Machine-learning estimates, not calculations

ML-predicted r2SCAN+rVV10 predicts that HfB2 (11-20)/Sc2C (0001) has a work of separation of 3.4 J/m². ML-predicted r2SCAN+rVV10 predicts that ZrS2 (0001)/cubic GaN (110) has a work of separation of 0.4 J/m². ML-predicted r2SCAN+rVV10 predicts that Pt (100)/TiH2 (101) has a work of separation of 4.3 J/m². ML-predicted r2SCAN+rVV10 predicts that Pb(001) on PdSi(011) (MnP structure) (remark: this method has passed no lab check, and failed one on pairs that react) has a work of separation of 1.4 J/m². ML-predicted r2SCAN+rVV10 gives P63/mmc Be(10-10) on P21/m PbTi3O7(100) (remark: this method failed a lab check: work of separation) a work of separation of 1.1 J/m². ML-predicted r2SCAN+rVV10 gives SrTiO3 (110)/Ge (110) a work of separation of 1.3 J/m². ML-predicted r2SCAN+rVV10 gives Co2FeAl (110)/Ni3B (010) a work of separation of 4.4 J/m². ML-predicted r2SCAN+rVV10 predicts that Im-3m Ta(110) on I4/mcm Mo2B(001) has a work of separation of 5.6 J/m². ML-predicted r2SCAN+rVV10 predicts that SnTe (110)/Sr3BiN (110) has a work of separation of 0.7 J/m². ML-predicted r2SCAN+rVV10 gives monoclinic MoO2 (10-1)/Sr2NI (10-14) (remark: this method failed a lab check: work of separation) a work of separation of 0.9 J/m². ML-predicted r2SCAN+rVV10 gives Fm-3m NdSe(100) on Pm-3m HfIr3(100) a work of separation of 3.1 J/m². ML-predicted r2SCAN+rVV10 predicts that LaH2 (111)/ScTe (10-10) has a work of separation of 0.9 J/m².